Surrogate-model predictions for real and hypothetical materials (not first-principles results)

[ML-r2SCAN meta-GGA] Cs2SeO4(100) (No. 62): filled surface states above valence top = 0.358 eV
[ML-r2SCAN+rVV10] Zn4In3Te2S3 (No. 1), 300 K: median speed (heat carriers) = 1.74 km/s
[ML-r2SCAN meta-GGA] Y8Sn5Bi (No. 82): states at Fermi level with spin-orbit coupling = 0.601 per eV per atom
[ML-r2SCAN meta-GGA] TaCo4Mg3 (No. 139): universal anisotropy index = 0.33
[ML-r2SCAN meta-GGA] C13H13F2ClRb2 (No. 2): r2SCAN gap without the coupling = 4.46 eV
[ML-r2SCAN meta-GGA] CuZr2S4 (No. 227): zero point energy = 38.6 meV/atom
[ML-r2SCAN+rVV10] C16H16CdN6O8 (P-1): estimated least direct gap = 2.95 eV
[ML-r2SCAN meta-GGA] TaV2Ru3 (No. 123): elastic constant (C11) = 407 GPa